Estimates, from a fitted model

Columns: ML-estimated Debye temperature [K]; ML-estimated melting point [K]; ML-estimated volume per atom [Å³]; ML-estimated enthalpy of formation [eV/at.]
HfTaTiCrZr = 230 1700 18.6 -0.08
RbAl2F7 = 470 1000 12.8 -3.77
LaNi2P0.97Ge1.03 = 370 1600 16.4 -0.89
Pr2S2(CN2) = 270 1600 19.6 -1.57
Y2V3Sb3S3O7 = 340 1600 15.9 -2.12
Pb0.4Sn0.3Se0.7Te0.6 = 150 890 30 -0.36
CoB12 = 1100 1900 7.1 -0.11
InAg5Te2Se2 = 150 1000 25 -0.23
Ba2Cd4P6Si3As2 = 280 1400 24 -0.52
KCaAs = 250 1400 32 -0.99
Te2Sc6Pd = 260 1800 22 -0.92
Pr2Ta3Ag9P7 = 240 1400 18.5 -0.52
Y5Tl3 = 200 1600 28 -0.49
V5Co = 420 1600 13.1 -0.12
Zr3GeSi2 = 480 2400 17.8 -0.98
Pr2CoSb0.32Ga7.68 = 320 1200 19.0 -0.53
GeZn = 310 530 18.7 0.01
Au0.88P0.12 = 140 1000 17.0 0.04
HfRh2Al = 330 2200 15.2 -1.09
K0.475Cs0.475Ni1.86Se2 = 170 1200 22 -0.64
Zn0.99In0.01 = 330 700 15.3 -0.06
ScGaNi6Ge5 = 380 1300 13.5 -0.45
Mg8Nb4Cr = 350 1200 19.5 0.03
KCd = 130 540 39 -0.07
LaPt1.4Si0.6 (I4_1md) = 210 1800 21 -1.12
La2Yb2Ag4Bi7Pd12 = 170 1200 20 -0.59
SmZrPd2 = 180 1500 20 -0.76
Nb3Sn0.846Ge0.054 = 240 2000 18.4 -0.17
Rb2P2IrS8 = 190 890 26 -0.75
Sc4Ge3 = 390 1800 19.9 -0.95
TmNbC2 = 560 3000 12.9 -0.74
LiTi = 350 940 18.5 0.07